Rough figures, taken from calculations and perturbed at random.

The approximate HSE result for the E_bind for neutral defects (positive means attraction) of the V_Cu–V_O pair in cuprite (Cu2O) (remark: the host may rearrange around v_Cu(0)) is -0.41 eV.
Entry for substitutional P on Si site 1 (1 Ti, 2 Ge and 2 Si neighbors) in plane 1 of the amorphous Ti0.50(Si,Ge)0.50/Si0.5Ge0.5 interface (sample 9): approximate r²SCAN (Ansatz, on VASP's structure) change in electron barrier height (ΔΦ_B,n) = about 0.00 eV.
Property: E_bind for neutral defects (positive means attraction); system: Si on Ga's site next to interstitial O in InGaZnO4 (P2/m, an ordered alloy); approximate HSE value: 0.6 eV.
Property: impurity energy at the interface relative to the Si interior; system: Mg in place of Ge or Si at the interface of Si0.5Ge0.5 on Si(111) (1.95×10¹⁴ per cm²) (remark: the alloy is an ordered stand-in); approximate HSE value: -0.5 eV.
The short answer is that the approximate PBE0 transition level (2+/0) above E_v for the Al_Mg–H_i pair in rock-salt MgO is about 4.6 eV.
Approximate LDA (VASP, on a learned potential's structure, mesh ang: 32) puts the segregation energy normalised per defect for a Σ3(111) CSL boundary in Ir hosting oxygen in interstitial void no. 2 at -1.3 eV.
If you need the E_bind for N_P[0] + O_P[1+] -> (N_P–O_P)[1+] (positive means attraction) for the N_P–O_P pair in 3C-GaP, approximate HSE gives -0.11 eV.
The entry for KPrO2 (0001) [R-3m] on a ZrS2 (0001) [P-3m1] substrate records the approximate r²SCAN+rVV10 work per unit area to separate the interface into two free surfaces as about 0.13 J/m^2.
The approximate PBE0 result for the E_bind for F_O[1+] + Sn_Zn[2+] -> (F_O–Sn_Zn)[3+] (positive means attraction) of the F_O–Sn_Zn pair in wurtzite ZnO (No. 186) is about -1.1 eV.
When Al on Si's site next to N on O's site in ZrSiO4 (I41/amd) (remark: Al_Si–N_O(+4) has rearranged away from the named sites; N_O(+5) can rearrange into a lower defect; N_O(+5) may not be converged; the host may rearrange around N_O(+5)) is treated with approximate HSE, the E_bind for Al_Si[1−] + N_O[5+] -> (Al_Si–N_O)[4+] (positive means attraction) is 4.5 eV.
For the grain boundary segregation energy for the lowest-energy site of Mo with Br in solid solution (850 K), approximate r²SCAN yields -2.82 eV.
The transition level (0/2−) above E_v obtained with approximate r²SCAN for the Be_Al–O_As pair in cubic AlAs (remark: the host may rearrange around Be_Al–O_As(-2); at or just beyond a band edge in HSE06) is about 1.66 eV.
With exchange and correlation described by approximate r²SCAN, the bulk-to-interface segregation energy ΔE_seg (In0.5Al0.5P bulk reference) for B replacing Al, Ga or In at the interface of In0.5Al0.5P grown on (001) In0.5Ga0.5P (impurity sheet density 1.55×10¹⁴ cm⁻²) is -0.11 eV.
Modelling the N_O–Si_Hf pair in monoclinic HfO2 (No. 14) with approximate HSE, one finds that the metastable donor level (1+/0) below E_c is 2.86 eV.
When He migration by the interstitial mechanism in AlAs (F-43m, zinc-blende, charge 0) is treated with approximate HSE, the E_m (3D) is 0.55 eV.
Going by approximate r²SCAN+rVV10 with HSE06 band edges, the conduction band offset of Mo0.5W0.5S2 with respect to WSi2N4 for the 2D heterostructure MoxW1−xS2 (x = 0.5)/WSi2N4 should be -0.9 eV.
The approximate r²SCAN with HSE06 band edges n-SBH for La3Sn7 on InAlAs2(001) (remark: this method failed its lab check) is 0.1 eV.
Modelling substitutional B on the Al or Ga site at the AlN/GaN(0001) heterointerface (impurity sheet density 2.85×10¹⁴ cm⁻²) with approximate HSE, one finds that the E(dopant in AlN) − E(dopant in GaN) is 0.03 eV.
